## Sc4MgPt5 in No. 10
ML-r²SCAN results
ε″ (interband, 1.5 eV): 10.1

## La6Al8Cu3Ge4Au9 in No. 166
ML-r²SCAN+rVV10 results
ε″ (interband, 1.5 eV): 20.3

## Mg4AlAuN in No. 47
ML-r²SCAN results
ε″ (interband, 1.5 eV): 19.2

## BaCo2GaSn in No. 107
ML-r²SCAN results
ε″ (interband, 1.5 eV): 19.2